Throughout this document, values are a machine-learned model's estimates of what the named functional would produce, not calculations or measurements. Some random noise has been added.

Modelling an extra Al atom between lattice sites placed at the HfMo2-on-Si(110) interface (remark: an idealized interface) with ML-estimated r2SCAN, one finds that the segregation energy (final minus initial energy as the dopant leaves the semiconductor interior for the best interface site) is -3.2 eV.
Here the bulk-to-interface transfer energy (dopant energy at the best interface site minus that in the semiconductor) for the S_Si substitutional defect at the interface that Si(001) forms with Pt (remark: an idealized interface) is given by ML-estimated r2SCAN as -2.3 eV.
For Al at an interstitial site at an interface site in the YAs/SiGe(001) stack (remark: an idealized interface), we find the ML-estimated r2SCAN energy of segregation (dopant at the optimal interface site minus dopant in the semiconductor) to be -2.21 eV.
Modelling interstitial Ru at the interface between Nb3Rh (relaxed from COD 1538197) and Si(001) (remark: an idealized interface) with ML-estimated r2SCAN, one finds that the dopant segregation energy is -2.3 eV.
